Learned estimates of DFT results for known or invented materials

a Ti$_5$Al$_2$C$_3$ (0001) contact to MgS (100) was studied in ML-r2SCAN+rVV10 with HSE06 band edges (remark: this method failed a lab check), where its n-type Schottky barrier height equals 0.09 eV.
Within ML-r2SCAN+rVV10 with HSE06 band edges, a ScSe (100) contact to tetragonal PbTiO$_3$ (100) (remark: this method failed a lab check) is found to have an n-type Schottky barrier height of 0.14 eV.
Within ML-r2SCAN+rVV10 with HSE06 band edges, a TiN (100) contact to CuScO$_2$ (11-20) (remark: this method failed a lab check) is found to have an n-type Schottky barrier height of 1.31 eV.
a Mo (110) contact to MgO (100) was studied in ML-r2SCAN+rVV10 with HSE06 band edges (remark: this method failed a lab check), where its n-type Schottky barrier height equals 3.03 eV.
a ZrTe$_2$ (0001) contact to YAlO$_3$ (110) was studied in ML-r2SCAN+rVV10 with HSE06 band edges (remark: this method failed a lab check), where its n-type Schottky barrier height equals 4.72 eV.
I41md TaP(001) on P63/mmc YCuO2(11-20), fit 3 was studied in ML-r2SCAN+rVV10 with HSE06 band edges (remark: this method failed a lab check), where its n-type Schottky barrier height equals 1.46 eV.
Within ML-r2SCAN+rVV10 with HSE06 band edges, a NiB (111) contact to BeTe (100) (remark: this method failed a lab check) is found to have an n-type Schottky barrier height of 1.94 eV.
Within ML-r2SCAN+rVV10 with HSE06 band edges, a Nb$_3$B$_2$ (100) contact to TiO$_2$ (101) (I4$_1$/amd) (remark: this method failed a lab check) is found to have an n-type Schottky barrier height of 0.16 eV.
a Nb$_5$Ge$_3$ (110) contact to BaNiF$_6$ (11-20) was studied in ML-r2SCAN+rVV10 with HSE06 band edges (remark: this method failed a lab check), where its n-type Schottky barrier height equals 0.46 eV.
a Bi (0001) contact to GdGaO$_3$ (100) was studied in ML-r2SCAN+rVV10 with HSE06 band edges (remark: this method failed a lab check; 4f levels left out), where its n-type Schottky barrier height equals 2.17 eV.
a Mo$_3$Ga (100) contact to AgTaF$_6$ (001) was studied in ML-r2SCAN+rVV10 with HSE06 band edges (remark: this method failed a lab check), where its n-type Schottky barrier height equals 1.48 eV.
Within ML-r2SCAN+rVV10 with HSE06 band edges, a TiC (100) contact to CaZnF$_4$ (112) (remark: this method failed a lab check) is found to have an n-type Schottky barrier height of 2.32 eV.